According to ML-r²SCAN+rVV10, Fm-3m SrSe(100) on R-3m CuFeO2(01-12) (remark: this method failed a lab check) has a work of separation (WoS) of 0.7 J/m2. According to ML-r²SCAN+rVV10, a-W0.42Si0.32Ge0.19Ti0.07O2.42 (remark: a learned potential made the glass) has a dens. of 4.1 g/cc. According to ML-r²SCAN+rVV10, monolayer antimonene on Zn(0001) has an unrelaxed work of adhesion of 0.5 J/m2. At the ML-HSE06 level, a (001)-oriented surface of SiGeBi4O10 (space group Cm) (from the bulk band edges) shows an ionization potential (IP) of 6.4 eV. According to ML-r²SCAN and r²SCAN+rVV10, SrCaZnSbAs (space group Cmc2_1) has a static dielectric constant ε_0 of 17. According to ML-r2SCAN, Mo6RuFe (space group Pm-3) has a plasma frequency ω_p of 3.7 eV. At the ML-r2SCAN level, Ca6Ni4Ge26Ir11 (space group Cmmm) shows a plasma frequency ω_p of 2.7 eV. At the ML-r2SCAN level, amorphous Si67Zr27In6 oxynitride with 50% N (remark: a learned potential made the glass) shows a static relative permittivity of 12.